Rough figures, taken from calculations and perturbed at random.

The approximate HSE06 with spin–orbit coupling functional places the conduction band offset Ec(Si0.3125Ge0.6875) − Ec(Ge) for the Ge/SiGe (Ge content 68.75%) heterojunction, (110) orientation, at the in-plane lattice constant of Si0.5Ge0.5 at about -0.3 eV.
Turning to a V_O-V_O pair in hexagonal La2O3, the approximate PBE0 complex binding energy for V_O²⁻ + V_O²⁻ ⇌ (V_O–V_O)⁴⁻ (energy cost of separating the pair) amounts to -0.3 eV.
For Ni interstitial migration in diamond-cubic C (Fd-3m, no. 227, q=0), the three-dimensional migration energy expected from approximate hybrid DFT (HSE06) is about 0.55 eV.
For a system consisting of MoSeTe/MoTeS bilayer (remark: unreliable, as it has next to no gap), the approximate r2SCAN+rVV10 with HSE06 band edges conduction band offset Ec(MoSeTe) − Ec(MoTeS) is about 1.01 eV.
For Br interstitial migration in wurtzite GaN (P63mc, no. 186, q=+1) (remark: In r2SCAN a form with the displaced host atom further from the guest, or the host further rearranged, lies up to 0.2 eV below the lowest compact form), we find the approximate DFT (r2SCAN) activation barrier for 3D migration (upper bound) to be 1.01 eV.
We consider a Te_As-Cu_Ga pair in zinc blende GaAs, for which the approximate hybrid DFT (HSE06) complex binding energy for Cu_Ga⁻ + Te_As⁺ ⇌ (Cu_Ga–Te_As)⁰ (energy cost of separating the pair) is 0.3 eV.
With approximate r2SCAN with HSE06 band edges, the φBp for a ScNiGa2/O-terminated diamond(001) Schottky contact (remark: this method failed its lab check) is about 2.1 eV.
